Formula & Functional & Remark & ΔE$_{c}$ (barrier for electrons) [eV] \\
\hline
a-Bi$_{2}$O$_{3}$ gate dielectric on GaP & ML-r2SCAN with hybrid band edges & a learned potential made the glass; this method failed a lab check & -0.02 \\
a-Ba$_{0.8}$B$_{0.2}$O$_{1.1}$ gate dielectric on GaN & ML-r2SCAN with hybrid band edges & a learned potential made the glass; this method failed a lab check & 1.09 \\
a-Tm$_{0.7}$B$_{0.3}$O$_{1.29}$N$_{0.14}$ gate dielectric on GaN & ML-r2SCAN with hybrid band edges & a learned potential made the glass; this method failed a lab check; 4f levels left out & 2.08 \\
amorphous Nb0.8Hf0.2O2.4 on monolayer MoTe2 & ML-r2SCAN with hybrid band edges & a learned potential made the glass; this method failed a lab check & -0.06 \\
a-Nb$_{0.9}$Sr$_{0.1}$O$_{2.35}$ gate dielectric on AlGaAs$_{2}$ & ML-r2SCAN with hybrid band edges & a learned potential made the glass; this method failed a lab check & -0.11 \\
amorphous Be0.5Si0.5O1.29P0.14 on GaN & ML-r2SCAN with hybrid band edges & a learned potential made the glass; this method failed a lab check & 3.97 \\
a-Nd$_{0.7}$Al$_{0.3}$O$_{1.09}$N$_{0.27}$ gate dielectric on InP & ML-r2SCAN with hybrid band edges & a learned potential made the glass; this method failed a lab check; 4f levels left out & 2.10 \\
a-Si$_{0.6}$Al$_{0.4}$N$_{1.2}$ gate dielectric on InAlAs$_{2}$ & ML-r2SCAN with hybrid band edges & a learned potential made the glass; this method failed a lab check & 1.59 \\